Approximate values from a learned model for materials that may not exist (not first-principles results).

| Formula | Space group | Case | Functional | Remark | Result |
|---|---|---|---|---|---|
| rhombohedral YBO3 (yttrium borate) | R-3c | - | ML-r²SCAN | - | G-modulus 57 GPa |
| triclinic BiBe5SbTe4 | P-1 | - | ML-r²SCAN | - | static dielectric constant ε_0 11 |
| tetragonal BiDyTe | P4/nmm | - | ML-r²SCAN+rVV10 | - | G-modulus 35 GPa |
| orthorhombic Ag2SiTeO2 | Cmc21 | Si_Ag center, at the chemical potential limit most favorable to the defect | ML-r²SCAN+rVV10 with HSE06 band edges | further charges may be stable | formation energy (E_F = E_g/2) 4.7 eV |